Estimated by a model fitted to DFT

We ran surrogate r2SCAN+rVV10 on ThTe (110) deposited on SrTl (100) and found that its work of separation per unit area is 1.37 J m⁻².

We ran surrogate r2SCAN+rVV10 on Cu₃Sn (001) deposited on Al (100) and found that its work of separation per unit area is 1.86 J m⁻².

We ran surrogate r2SCAN+rVV10 on Ca (001) in contact with ZrN (001) (remark: this method has passed no lab check, and failed one on pairs that react) and found that its interface separation energy is 1.3 J m⁻².

When Sc₃InN (111) deposited on Li₂CeP₂ (0001) is calculated with surrogate r2SCAN+rVV10 (remark: this method failed a lab check: work of separation), the work of separation per unit area is 1.38 J m⁻².

We ran surrogate r2SCAN+rVV10 on TiB₂ (101̄1) deposited on NdS (100) and found that its work of separation per unit area is 1.87 J m⁻².

When Sr₃GeO (010) deposited on B (011̄2) is calculated with surrogate r2SCAN+rVV10, the work of separation per unit area is 2.36 J m⁻².

When ZrB₁₂ (111) deposited on rhombohedral LaAlO₃ (101̄1) is calculated with surrogate r2SCAN+rVV10 (remark: this method failed a lab check: work of separation), the work of separation per unit area is 1.71 J m⁻².

When InGaO₃ (0001) deposited on Ba₃MgNb₂O₉ (0001) is calculated with surrogate r2SCAN+rVV10, the work of separation per unit area is 1.11 J m⁻².